- interface of In0.5Ga0.5As0.9375Sb0.0625 with InP on InP(001): ML-HSE06+SOC (remark: this method failed a lab check) CBM of InP relative to In0.5Ga0.5As0.9375Sb0.0625 0.31 eV
- CdSe0.375Te0.625/In0.5Ga0.5Sb on InAs(001): ML-HSE06+SOC (remark: this method failed a lab check) CBM of In0.5Ga0.5Sb relative to CdSe0.375Te0.625 0.18 eV
- interface of Al0.5625In0.4375As with AlSb on InAs(110): ML-HSE06+SOC (remark: this method failed a lab check) CBM of AlSb relative to In0.4375Al0.5625As 0.83 eV
- GaAs0.125Sb0.875/In0.375Al0.625P on Ge(110): ML-HSE06+SOC (remark: this method failed a lab check) CBM of In0.375Al0.625P relative to GaAs0.125Sb0.875 0.15 eV
- interface of Ga0.0625In0.9375As with In0.6875Al0.125Ga0.1875As on InP(001): ML-HSE06+SOC (remark: this method failed a lab check) CBM of In0.6875Al0.125Ga0.1875As relative to In0.9375Ga0.0625As 0.22 eV
- interface of In0.3125Al0.6875As0.75Sb0.25 with InP on InP(001): ML-HSE06+SOC (remark: this method failed a lab check) CBM of InP relative to In0.3125Al0.6875As0.75Sb0.25 -0.54 eV
- interface of Ga0.875In0.125As with GaP on Zn0.875Cd0.125Se(001): ML-HSE06+SOC (remark: this method failed a lab check) CBM of GaP relative to In0.125Ga0.875As 0.21 eV
- interface of GaSb with Al0.75Ga0.25As0.4375Sb0.5625 on Al0.5625Ga0.4375Sb(001): ML-HSE06+SOC (remark: this method failed a lab check) CBM of Al0.75Ga0.25As0.4375Sb0.5625 relative to GaSb 0.22 eV
- interface of Ga0.3125Al0.6875As with Mg0.0625Zn0.9375Se on AlAs(001): ML-HSE06+SOC (remark: this method failed a lab check) CBM of Zn0.9375Mg0.0625Se relative to Al0.6875Ga0.3125As -0.29 eV
- interface of ZnSe0.3125S0.6875 with GaP0.5625As0.4375 on AlP(001): ML-HSE06+SOC (remark: this method failed a lab check) CBM of GaAs0.4375P0.5625 relative to ZnS0.6875Se0.3125 0.14 eV
- interface of AlAs with Ge0.625Si0.375 on GaAs(001): ML-HSE06+SOC (remark: this method failed a lab check) CBM of Si0.375Ge0.625 relative to AlAs -0.09 eV
- interface of GaAs0.375P0.5Sb0.125 with In0.5Al0.25Ga0.25As0.25P0.75 on Al0.5625Ga0.4375P(001): ML-HSE06+SOC (remark: this method failed a lab check) CBM of In0.5Al0.25Ga0.25As0.25P0.75 relative to GaAs0.375P0.5Sb0.125 -0.18 eV
- interface of Ge0.46875Si0.53125 with Ge0.3125Si0.6875 on Si0.1875Ge0.8125(001): ML-HSE06+SOC (remark: this method failed a lab check) CBM of Si0.6875Ge0.3125 relative to Si0.53125Ge0.46875 -0.15 eV
- In0.625Al0.375As0.9375Sb0.0625/GaP0.3125Sb0.6875 on GaSb(001): ML-HSE06+SOC (remark: this method failed a lab check) CBM of GaP0.3125Sb0.6875 relative to In0.625Al0.375As0.9375Sb0.0625 0.24 eV
- interface of Ge0.5Si0.5 with Ge0.6875Si0.3125 on Si0.125Ge0.875(110): ML-HSE06+SOC (remark: this method failed a lab check) CBM of Si0.3125Ge0.6875 relative to Si0.5Ge0.5 0.10 eV
- interface of GaAs with In0.0625Al0.875Ga0.0625P on GaAs(110): ML-HSE06+SOC (remark: this method failed a lab check) CBM of In0.0625Al0.875Ga0.0625P relative to GaAs -0.11 eV
- Cd0.375Mg0.625S0.1875Te0.8125/Cd0.375Mg0.625Te on Zn0.6875Cd0.3125Te(110): ML-HSE06+SOC (remark: this method failed a lab check) CBM of Cd0.375Mg0.625Te relative to Cd0.375Mg0.625S0.1875Te0.8125 0.32 eV
- interface of ZnSe with In0.125Al0.875P0.75Sb0.25 on InP(001): ML-HSE06+SOC (remark: this method failed a lab check) CBM of In0.125Al0.875P0.75Sb0.25 relative to ZnSe 0.02 eV
- interface of Ga0.1875In0.8125As with In0.125Al0.875As0.6875Sb0.3125 on InAs(001): ML-HSE06+SOC (remark: this method failed a lab check) CBM of In0.125Al0.875As0.6875Sb0.3125 relative to In0.8125Ga0.1875As 1.05 eV
- In0.6875Al0.3125As/In0.1875Al0.8125Sb on GaSb(001): ML-HSE06+SOC (remark: this method failed a lab check) CBM of In0.1875Al0.8125Sb relative to In0.6875Al0.3125As 1.01 eV
- ZnS0.0625Se0.8125Te0.125/In0.1875Ga0.8125P on GaAs(001): ML-HSE06+SOC (remark: this method failed a lab check) CBM of In0.1875Ga0.8125P relative to ZnS0.0625Se0.8125Te0.125 0.09 eV
- interface of MgSe0.375S0.625 with In0.5Ga0.5As0.9375P0.0625 on InP(001): ML-HSE06+SOC (remark: this method failed a lab check) CBM of In0.5Ga0.5As0.9375P0.0625 relative to MgS0.625Se0.375 -1.08 eV
- GaSb/In0.375Al0.625As0.5Sb0.5 on In0.75Al0.25As(001): ML-HSE06+SOC (remark: this method failed a lab check) CBM of In0.375Al0.625As0.5Sb0.5 relative to GaSb 0.02 eV
- In0.6875Al0.0625Ga0.25As/In0.3125Al0.6875As on InP(001): ML-HSE06+SOC (remark: this method failed a lab check) CBM of In0.3125Al0.6875As relative to In0.6875Al0.0625Ga0.25As 0.82 eV
- Mg0.3125Zn0.6875O/In0.1875Al0.5Ga0.3125N on Al0.1875Ga0.8125N(0001): ML-HSE06+SOC (remark: this method failed a lab check) CBM of In0.1875Al0.5Ga0.3125N relative to Mg0.3125Zn0.6875O -0.07 eV
- AlAs/In0.375Al0.4375Ga0.1875P on AlP0.6875Sb0.3125(001): ML-HSE06+SOC (remark: this method failed a lab check) CBM of In0.375Al0.4375Ga0.1875P relative to AlAs -0.01 eV
- Zn0.5625Mg0.4375Te/Zn0.3125Mg0.6875Te on Cd0.8125Mg0.1875Te(001): ML-HSE06+SOC (remark: this method failed a lab check) CBM of Zn0.3125Mg0.6875Te relative to Zn0.5625Mg0.4375Te 0.12 eV
- Al0.125Ga0.875As/Zn0.1875Mg0.8125S on GaAs(001): ML-HSE06+SOC (remark: this method failed a lab check) CBM of Zn0.1875Mg0.8125S relative to Al0.125Ga0.875As 0.31 eV
- MgSe0.25Te0.75/CdTe on InSb(001): ML-HSE06+SOC (remark: this method failed a lab check) CBM of CdTe relative to MgSe0.25Te0.75 -0.78 eV
- interface of Al0.75In0.25As with Ge0.21875Si0.78125 on GaAs(110): ML-HSE06+SOC (remark: this method failed a lab check) CBM of Si0.78125Ge0.21875 relative to In0.25Al0.75As -0.33 eV
- interface of InAs with Hg0.4375Zn0.25Mg0.3125Se on GaSb(001): ML-HSE06+SOC (remark: this method failed a lab check) CBM of Hg0.4375Zn0.25Mg0.3125Se relative to InAs 0.24 eV
- interface of Al0.125In0.875As with Al0.3125In0.6875P on In0.875Al0.125As(110): ML-HSE06+SOC (remark: this method failed a lab check) CBM of In0.6875Al0.3125P relative to In0.875Al0.125As 0.41 eV